Output of a DFT surrogate for real and hypothetical materials

amorphous Al₂O₃-GeO₂-B₂O₃-TiO₂ (molar ratio 44.1:31.5:13.4:11) | ML-r²SCAN with HSE06's shift (remark: a learned potential made the glass; this method failed a lab check) | predicted Tauc gap 4.6 eV